Surrogate-model predictions

Q: What does estimated DFT-r2SCAN give for Ge migration by the interstitial mechanism in Si3N4 (P63/m) (β-phase, charge +1)?
A: The migration barrier is 0.11 eV.

Task: estimate the surrogate DFT-HSE06 result for bromine diffusing interstitially in gallium arsenide (3+ charge state).
Answer: migration barrier 1.6 eV

Q: What does surrogate DFT-r2SCAN give for silver diffusing interstitially in tetragonal zirconia (2+ charge state)?
A: The migration barrier is 1.88 eV.

Task: estimate the estimated DFT-r2SCAN result for F migration by the interstitial mechanism in TiO2 (I41/amd) (anatase, charge -1).
Answer: migration barrier 0.49 eV

Q: What does estimated DFT-r2SCAN give for Ge migration by the interstitial mechanism in YF3 (Pnma) (orthorhombic, charge +2)?
A: The migration barrier is 1.35 eV.

Q: What does estimated DFT-r2SCAN give for P migration by the interstitial mechanism in CdTe (F-43m) (zinc-blende, charge +5)?
A: The migration barrier is 1.87 eV.

Q: What does ML-predicted DFT-r2SCAN give for Mn migration by the interstitial mechanism in C (Fd-3m) (diamond-cubic, charge +2)?
A: The migration barrier is 2.04 eV.

Q: What does surrogate DFT-r2SCAN give for potassium diffusing interstitially in germanium (1+ charge state)?
A: The migration barrier is 1.32 eV.

Q: What does ML-predicted DFT-r2SCAN give for As migration by the vacancy mechanism in HfSiO4 (I41/amd) (zircon-type, on O's site, paired with a vacancy of O, charge +1)?
A: The migration barrier is 2.88 eV.

Task: estimate the ML-predicted DFT-r2SCAN result for molybdenum diffusing interstitially in bixbyite scandium oxide (6+ charge state).
Answer: migration barrier 2.26 eV

Task: estimate the surrogate DFT-r2SCAN result for niobium diffusing interstitially in gallium phosphide (2+ charge state).
Answer: migration barrier 1.73 eV

Q: What does estimated DFT-r2SCAN give for In migration by the vacancy mechanism in GeO2 (P42/mnm) (rutile, on Ge's site, paired with a vacancy of Ge, charge -5)?
A: The migration barrier is 2.53 eV.

Q: What does ML-DFT-HSE06 give for Ge migration by the interstitial mechanism in BeO (P63mc) (wurtzite, charge +4)?
A: The migration barrier is 2.85 eV.

Q: What does estimated DFT-r2SCAN give for diffusion of oxygen-site sulfur via oxygen vacancies in bixbyite yttrium oxide (2+ charge state)?
A: The migration barrier is 1.87 eV.

Task: estimate the ML-predicted DFT-r2SCAN result for O migration by the vacancy mechanism in TiSi2 (Fddd) (C54, on Ti's site, paired with a vacancy of Ti).
Answer: migration barrier 4.35 eV

Task: estimate the ML-DFT-r2SCAN result for Cl migration by the vacancy mechanism in W (Im-3m) (bcc, on W's site, paired with a vacancy of W).
Answer: migration barrier 1.86 eV

Q: What does estimated DFT-r2SCAN give for vanadium diffusing interstitially in zircon-type ZrSiO4 (5+ charge state)?
A: The migration barrier is 0.91 eV.

Task: estimate the ML-estimated DFT-r2SCAN result for silver diffusing interstitially in gallium nitride (1+ charge state).
Answer: migration barrier 0.72 eV

Task: estimate the ML-DFT-HSE06 result for bromine diffusing interstitially in rutile tin dioxide (3+ charge state).
Answer: migration barrier 1.23 eV

Q: What does surrogate DFT-r2SCAN give for antimony diffusing interstitially in corundum alumina (3+ charge state)?
A: The migration barrier is 2.99 eV.

Task: estimate the surrogate DFT-HSE06 result for carbon diffusing interstitially in orthorhombic disilicon dinitride oxide (2- charge state).
Answer: migration barrier 2.03 eV

Q: What does ML-predicted DFT-r2SCAN give for boron diffusing interstitially in ordered ferroelectric HZO (1+ charge state)?
A: The migration barrier is 1.28 eV.

Task: estimate the surrogate DFT-r2SCAN result for iron diffusing interstitially in zinc selenide (neutral charge state).
Answer: migration barrier 0.54 eV

Task: estimate the ML-predicted DFT-r2SCAN result for palladium diffusing interstitially in fluorite-type calcium fluoride (neutral charge state).
Answer: migration barrier 0.8 eV